Estimates from a network trained on simulations for known or invented materials:

crystal & space group & case & functional & specific surface energy [J/m²] \\
\hline
La3 Sb1 & Pnma & (101) slab & ML-DFT-r2SCAN & 0.78 \\
K5Mg16Al12GaPb24 & I-43m & (211) surface & ML-DFT-r2SCAN & 0.48 \\
As3 Ga1 In1 Pt1 Sr2 & P3m1 & (01-13) slab & ML-DFT-r2SCAN & 0.74 \\
As2 Cu1 Mg1 O7 & P2$_{1}$/c & (101) slab & ML-DFT-r2SCAN & 0.74 \\
Pd4 Sc1 Zn5 & P4/mmm & (001) slab & ML-DFT-r2SCAN & 1.34 \\
Cr1 F7 Mo1 & C2/c & (10-1) slab & ML-r2SCAN+U & 0.69 \\
Ag1 Ga1 S1 Te1 & Cc & (001) slab & ML-r2SCAN+rVV10 & 0.50 \\
N16 Ta8 Y7 & P-3m1 & (10-10) slab & ML-DFT-r2SCAN & 1.95 \\